ML-r²SCAN with HSE06 band edges predicts that Ni5Ga3 on 3C-SiC(110) (remark: this method failed a lab check) has a Schottky barrier height for electrons of 0.67 eV. ML-r²SCAN with HSE06 band edges gives the Nb₃Sb/beryllium telluride (001) metal-semiconductor junction (remark: this method failed a lab check) a Schottky barrier height for electrons of 1.88 eV. ML-r²SCAN with HSE06 band edges gives the rhodium germanide/3C-SiC(110) metal-semiconductor junction (remark: this method failed a lab check) a Schottky barrier height for electrons of 0.69 eV. ML-r²SCAN with HSE06 band edges predicts that the ScRe₂/4H-SiC(0001) metal-semiconductor junction (remark: this method failed a lab check) has a Schottky barrier height for electrons of 0.92 eV. ML-r²SCAN with HSE06 band edges gives the Zr₅Si₃/boron arsenide (110) metal-semiconductor junction (remark: this method failed a lab check) a Schottky barrier height for electrons of 1.35 eV. ML-r²SCAN with HSE06 band edges gives the TiCr₂/β-Ga₂O₃(010) metal-semiconductor junction (remark: this method failed a lab check) a Schottky barrier height for electrons of 0.24 eV. ML-r²SCAN with HSE06 band edges gives the cobalt distannide/SiGe(110) metal-semiconductor junction (remark: this method failed a lab check) a Schottky barrier height for electrons of 0.76 eV. ML-r²SCAN with HSE06 band edges predicts that the erbium monosilicide/CdZnTe₂(110) metal-semiconductor junction (remark: this method failed a lab check; 4f levels left out) has a Schottky barrier height for electrons of 0.34 eV. ML-r²SCAN with HSE06 band edges gives Mo2N on AlGaN2(0001) (remark: this method failed a lab check) a Schottky barrier height for electrons of 1.81 eV. ML-r²SCAN with HSE06 band edges gives the iridium oxide/InGaAs₂(001) metal-semiconductor junction (remark: this method failed a lab check) a Schottky barrier height for electrons of 0.17 eV. ML-r²SCAN with HSE06 band edges gives ScPt on ZnO(10-10) (remark: this method failed a lab check) a Schottky barrier height for electrons of -0.26 eV. ML-r²SCAN with HSE06 band edges gives the Cr₃Ge/6H-SiC(0001) metal-semiconductor junction (remark: this method failed a lab check) a Schottky barrier height for electrons of 0.88 eV. ML-r²SCAN with HSE06 band edges predicts that W2B on diamond(001) (remark: this method failed a lab check) has a Schottky barrier height for electrons of 4.19 eV. ML-r²SCAN with HSE06 band edges predicts that the NbAu₂/gallium antimonide (100) metal-semiconductor junction (remark: this method failed a lab check) has a Schottky barrier height for electrons of 0.41 eV. ML-r²SCAN with HSE06 band edges gives the lutetium monosilicide/O-terminated diamond(110) metal-semiconductor junction (remark: this method failed a lab check) a Schottky barrier height for electrons of 2.78 eV. ML-r²SCAN with HSE06 band edges predicts that the Nb₄N₅/InAlAs₂(001) metal-semiconductor junction (remark: this method failed a lab check) has a Schottky barrier height for electrons of 0.69 eV. ML-r²SCAN with HSE06 band edges predicts that the PtCoO₂/AlGaN₂(0001̄) metal-semiconductor junction (remark: this method failed a lab check) has a Schottky barrier height for electrons of 2.66 eV. ML-r²SCAN with HSE06 band edges gives the Sc₅Si₃/4H-SiC(0001̄) metal-semiconductor junction (remark: this method failed a lab check) a Schottky barrier height for electrons of 1.21 eV. ML-r²SCAN with HSE06 band edges gives the TiIr₃/aluminum arsenide (110) metal-semiconductor junction (remark: this method failed a lab check) a Schottky barrier height for electrons of 0.81 eV. ML-r²SCAN with HSE06 band edges predicts that the nickel diarsenide/InGaP₂(001) metal-semiconductor junction (remark: this method failed a lab check) has a Schottky barrier height for electrons of 1.00 eV. ML-r²SCAN with HSE06 band edges gives ZrGa2 on Ge(110) (remark: this method failed a lab check) a Schottky barrier height for electrons of 0.43 eV. ML-r²SCAN with HSE06 band edges gives the nickel germanide/gallium nitride (101̄0) metal-semiconductor junction (remark: this method failed a lab check) a Schottky barrier height for electrons of 1.05 eV. ML-r²SCAN with HSE06 band edges gives the MoAl₅/3C-SiC(100) metal-semiconductor junction (remark: this method failed a lab check) a Schottky barrier height for electrons of 0.47 eV. ML-r²SCAN with HSE06 band edges gives La5Si3 on F-terminated diamond(111) (remark: this method failed a lab check) a Schottky barrier height for electrons of 0.42 eV. ML-r²SCAN with HSE06 band edges predicts that the Pd₂As/gallium nitride (0001̄) metal-semiconductor junction (remark: this method failed a lab check) has a Schottky barrier height for electrons of 2.19 eV. ML-r²SCAN with HSE06 band edges gives the VIr/silicon(100) metal-semiconductor junction, with Sb segregated at the interface (remark: this method failed a lab check) a Schottky barrier height for electrons of 0.50 eV. ML-r²SCAN with HSE06 band edges gives MnB on Si(110) (remark: this method failed a lab check) a Schottky barrier height for electrons of 0.46 eV. ML-r²SCAN with HSE06 band edges gives the Nb₄N₅/InAlP₂(001) metal-semiconductor junction (remark: this method failed a lab check) a Schottky barrier height for electrons of 1.21 eV. ML-r²SCAN with HSE06 band edges gives the dizirconium silicide/InAlAs₂(001) metal-semiconductor junction (remark: this method failed a lab check) a Schottky barrier height for electrons of 0.51 eV. ML-r²SCAN with HSE06 band edges gives the Au₅Sn/3C-SiC(100) metal-semiconductor junction (remark: this method failed a lab check) a Schottky barrier height for electrons of 0.33 eV. ML-r²SCAN with HSE06 band edges gives the rhodium/aluminum nitride (0001̄) metal-semiconductor junction (remark: this method failed a lab check) a Schottky barrier height for electrons of 3.23 eV. ML-r²SCAN with HSE06 band edges predicts that the AuSn/diamond(111) metal-semiconductor junction (remark: this method failed a lab check) has a Schottky barrier height for electrons of 4.13 eV.